Task: estimate the ML-r²SCAN result for orthorhombic RhCu₃Sc₂Mg₂ (Pmmm).
Answer: resistivity ρ at 300 K 17 micro-ohm cm